# Neural-network predictions for real and hypothetical materials

formula  space group  method  result
Ba4Ca2Co2Mo2IrPt  P4mm  ML-r²SCAN  plasma frequency 2.0 eV
BaBi2Ga4O10  P2_1/c, #14  ML-r²SCAN  electronic permittivity 3.7
Ni2Au3ZnGe4  P-4m2  ML-r²SCAN  shear modulus 22 GPa
R-3m Ca2PI(0001) on I-42d CdSiAs2(110)  -  ML-r2SCAN+rVV10 with HSE06 band edges  valence offset (film less substrate) -0.5 eV